Approximate values from a learned model for real and hypothetical materials (not first-principles results)

the BiScO$_3$–KTa$_{0.25}$Nb$_{0.75}$O$_3$ heterointerface on a (001) SrTiO$_3$ substrate was studied in an ML model of a dielectric-dependent hybrid+SOC (remark: this method failed a lab check), where its VBM of BiScO$_3$ relative to KTa$_{0.25}$Nb$_{0.75}$O$_3$ equals 0.94 eV.

HfTe$_3$(001) [P2$_1$/m]/Rb$_2$PtS$_2$(011) [Immm], coincidence cell 2 was studied in ML-r2SCAN+rVV10 (remark: this method failed a lab check), where its separation work equals 0.40 J/m².

Within ML-r2SCAN+rVV10, monoclinic LuPSe$_4$ (100) (space group P2$_1$/c) (from the bulk band edges) is found to have a valence band maximum below the vacuum level of 6.01 eV.

bilayer AgSe2Cl was studied in ML-r2SCAN+rVV10 (remark: this method failed a lab check), where its interfacial work of separation equals 0.304 J/m².

Mn$_3$Lu in contact with a-SiO$_2$ was studied in ML-r²SCAN (remark: a learned potential made the glass), where its work of adhesion W$_{ad}$ for rigid separation equals 2.35 J/m².

the MoTe$_2$(0001) [P6$_3$/mmc]/Bi$_2$GeO$_5$(100) [Cmc2$_1$] heterojunction was studied in ML-r2SCAN+rVV10 with HSE06 band edges, where its VBM of MoTe$_2$ relative to Bi$_2$GeO$_5$ equals 2.44 eV.

Within ML-r²SCAN, orthorhombic NiRh$_2$ (space group Pnma) is found to have a shear modulus G of 111 GPa.

Within ML-r²SCAN, hexagonal Cu$_2$Ni$_6$V (space group P$\bar{6}$2m) is found to have an estimated E$_{gap}$ of 0.00 eV.

HfSnTe4 (space group Cmc21) was studied in ML-HSE06+D3, where its estimated E$_{gap}$ equals 0.60 eV.

Within ML-r²SCAN, a dilute Sn solute in hexagonal Hf (space group P6$_3$/mmc) is found to have a dissolution energy from the elemental solute of -0.83 eV.

Within ML-r2SCAN with HSE06 band edges, a hydrogen interstitial (H$_\text{i}$) in monoclinic Ba$_2$F$_6$OTi (space group Cc) (remark: further charges may be stable) is found to have a trap level E$_t$ − E$_v$ (+1/0) of 4.29 eV.

Within ML-r2SCAN+rVV10 with HSE06 band edges, the Sb$_2$Te$_2$Se(0001) [R$\bar{3}$m]/BiO$_2$(100) [C2/c] heterojunction is found to have a VBM of Sb$_2$Te$_2$Se relative to BiO$_2$ of 1.52 eV.

Within ML-r2SCAN+rVV10 with HSE06 band edges, interstitial platinum (Pt$_\text{i}$) in rhombohedral Pt$_2$RbSe$_3$ (space group R$\bar{3}$m) (remark: further charges may be stable) is found to have a trap level E$_t$ − E$_v$ (0/-1) of 1.37 eV.

Within an ML model of a learned potential, amorphous As52Y48 oxynitride with 6% N is found to have a density ρ of 4.59 g/cm³.

PdGa on AlGaN2(0001) was studied in ML-r2SCAN with HSE06 band edges (remark: this method failed a lab check), where its n-SBH equals 1.92 eV.

a-La$_{23.5}$Y$_{11.4}$Si$_{4.3}$O$_{60.9}$ was studied in an ML model of a learned potential, where its density ρ equals 5.45 g/cm³.

Within ML-r2SCAN with HSE06 band edges, the Cr/AlGaN$_2$(10$\bar{1}$0) interface (remark: this method failed a lab check) is found to have an n-SBH of 1.68 eV.

Within ML-r²SCAN, trigonal BrCs$_2$Cu$_3$O$_2$ (space group P$\bar{3}$m1) (temperature: 300 K) is found to have an isotopically pure κ$_{ph}$ of 0.86 W/m-K.

Within ML-r²SCAN, a neutral lanthanum monovacancy (VLa) in hexagonal Bi$_2$FLaSeY$_2$ (space group P6$_3$/mmc) (La-rich) is found to have a formation energy E$_f$ of 3.99 eV.

Within ML-r2SCAN+rVV10, single-layer HfS$_2$ contacted by RuAl(110) is found to have a work of adhesion W$_{adh}$ for rigid separation of 1.61 J/m².

Within ML-r²SCAN, monoclinic O$_8$SiTi$_3$ (100) (space group P2/m) is found to have a surface formation energy of 0.76 J/m².

orthorhombic BiPd$_4$ (011) (space group Imma) was studied in ML-r²SCAN, where its work function φ equals 4.53 eV.

Within ML-r²SCAN, I and B on each other's sites in trigonal B$_2$Cu$_2$I$_2$O$_3$ (space group P321) (charge: 0) is found to have a swap energy ΔE$_{swap}$ for two nearby atoms of 6.73 eV.

single-layer PdSe$_2$ contacted by MoSi$_2$(110) was studied in ML-r2SCAN+rVV10 with HSE06 band edges (remark: this method failed a lab check), where its n-SBH equals 0.82 eV.

monoclinic ordered BeGe$_{0.4}$Si$_{0.6}$N$_2$ (space group P2$_1$) (temperature: 300 K) was studied in ML-r²SCAN, where its isotopically pure κ$_{ph}$ equals 81 W/m-K.

Within ML-r2SCAN+rVV10, BaYLiTe3 (space group Cmcm) is found to have a hole effective mass m$_h$* of 0.55 m₀.

monoclinic P$_2$SbSi (space group Cm) was studied in ML-r2SCAN+rVV10, where its shear modulus G equals 19.5 GPa.

A hydrogen monovacancy (VH) in β-C$_2$H$_2$CaO$_4$ was studied in ML-HSE (remark: further charges may be stable), where its trap level E$_t$ − E$_v$ (+1/0) equals 2.61 eV.

The (010) surface of HgZnTe2 (space group Cm) (from the bulk band edges) was studied in ML-r²SCAN, where its valence band maximum below the vacuum level equals 5.12 eV.

a-Si$_{20.8}$Al$_{12.2}$B$_{2.9}$O$_{64.2}$ was studied in ML-r2SCAN+rVV10 (remark: a learned potential made the glass), where its formation energy equals -2.97 eV atom⁻¹.

cubic BaMoO$_3$ (210) (space group Pm$\bar{3}$m) was studied in ML-r²SCAN, where its work function φ equals 2.42 eV.

a-Si$_{22.1}$P$_{4.7}$Zr$_{3.7}$Ca$_3$O$_{66.4}$ was studied in ML-r2SCAN+rVV10 (remark: a learned potential made the glass), where its formation energy equals -2.99 eV atom⁻¹.